Estimated by a model fitted to DFT

formula, theory, remark, result
I4/mcm RbN3(112) on I4/mcm SrS2(112), ML-r²SCAN+rVV10, -, separation work 0.9 J/m2
Al(111) bonded to CoSi(001) (FeSi structure), ML-r²SCAN+rVV10, "this method has passed no lab check, and failed one on pairs that react", ideal work of separation (W_sep) 2.74 J/m2
Pt(110) grown on Ga2AsP(100) [zincblende (110)], ML-r²SCAN+rVV10, this method failed a lab check: work of separation, separation work 3.22 J/m2
RuAl(100) grown on CdSiAs2(110), ML-r²SCAN+rVV10, this method failed a lab check: work of separation, separation work 4.01 J/m2
Pt(111) grown on YScO3(110), ML-r²SCAN+rVV10, this method failed a lab check: work of separation, separation work 1.47 J/m2
WC(10-10) grown on SiSe2(110), ML-r²SCAN+rVV10, this method failed a lab check: work of separation, separation work 0.35 J/m2
Im-3m Ta(110) on Fm-3m ZrC(100), ML-r²SCAN+rVV10, -, separation work 3.6 J/m2
RuAl(110) bonded to KCl(001) (rock salt structure), ML-r²SCAN+rVV10, this method failed a lab check: a work of adhesion's change between two substrates, ideal work of separation (W_sep) 0.43 J/m2
Sn(110) grown on YCuS2(001), ML-r²SCAN+rVV10, this method failed a lab check: work of separation, separation work 0.54 J/m2
P63/mmc Ru(10-10) on Immm K2PtS2(011), ML-r²SCAN+rVV10, this method failed a lab check: work of separation, separation work 1.2 J/m2
TiSb2(110) grown on Al4CO4(010), ML-r²SCAN+rVV10, this method failed a lab check: work of separation, separation work 0.93 J/m2
Hf3Te2(001) grown on Nb3Al2C(100), ML-r²SCAN+rVV10, -, separation work 1.27 J/m2